Estimates, from a fitted model

Columns: ML-estimated band gap [eV]; ML-estimated maximum zone-centre phonon frequency [meV]; ML-estimated ε_0
Ba$_{5}$SrZn$_{2}$SnSe$_{10}$ | 2.1, 30.5, 13.1
Sr2Cd0.92Zn0.08WO6 (I4/m) | 3.6, 104, 22.5
RbV$_{2}$Cl$_{3}$O$_{13}$ | 2.8, 148, 7.6
Li$_{7}$As$_{2}$PS$_{2}$O$_{15}$ | 5.8, 150, 6.5
Sr$_{3}$Ca$_{10}$Sc$_{6}$Se$_{2}$S$_{20}$ | 2.6, 45.4, 14.9
Dy2Mo3S11W | 1.0, 56.3, 17.7
K$_{2}$LiVCl$_{6}$ | 2.6, 44.6, 6.8
Sr$_{0.9}$La$_{0.1}$SnO$_{3}$ | 4.5, 92.9, 18.2
LaBi$_{2}$IS$_{4}$ | 1.3, 34.6, 42.5
Sr4Hf3S10 (I4/mmm) | 1.8, 50.7, 43.3
CsNa$_{2}$InSb$_{2}$ | 0.69, 25.1, 14.6
monoclinic LaGd$_{3}$S$_{6}$ (P2$_{1}$/m, No. 11) | 2.2, 41.4, 19.1
Cs$_{2}$AgBiI$_{0.06}$Br$_{5.94}$ | 2.2, 22.1, 13.0
Cu8GeO6 | 1.9, 86.5, 8.9
Cs$_{2}$ReH$_{9}$ | 5.1, 245, 6.1
Gd$_{2}$FeHO$_{5}$ | 2.4, 186, 21.6
monoclinic Rb$_{7}$P$_{6}$NO$_{3}$ (P2$_{1}$/m, No. 11) | 1.8, 123, 8.8
Al$_{0.15}$In$_{0.85}$As | 0.71, 42.0, 14.2
K0.9CuSnTl0.1Se3 | 1.3, 31.2, 13.2
Na$_{4}$Y$_{2}$Ge$_{4}$O$_{13}$ | 5.0, 107, 8.5
Cs$_{0.2}$Ag$_{1.8}$Te | 0.43, 21.3, 18.4
BPb5.97Sr0.03BrO7 | 2.9, 129, 22.6
Rb$_{0.05}$Cs$_{0.95}$Pb$_{2}$Br$_{5}$ | 3.6, 18.8, 21.9
K$_{0.7}$Rb$_{0.3}$CdCO$_{3}$F | 5.2, 182, 12.0